| crystal | symmetry | case | method | formation energy of a pair of neighbouring anti-site defects [eV] |
|---|---|---|---|---|
| ZnGa$_6$Al$_2$ | P-6c2, No. 188 | Zn_Ga–Ga_Zn double antisite, charge: 0 | ML-DFT (r2SCAN) | -0.11 |
| SiZr3O8 | P-1 | Si and Zr on each other's sites, charge: 0 | ML-DFT (r2SCAN) | 3.11 |
| Yb$_2$Ti$_2$GeC$_{12}$ | P-62m, No. 189 | Ge_Ti–Ti_Ge double antisite, charge: 0 | ML-DFT (r2SCAN) | 3.15 |
| RuGe$_4$ | P3$_1$21, No. 152 | Ru_Ge–Ge_Ru double antisite, charge: 0 | ML-DFT (r2SCAN) | 2.83 |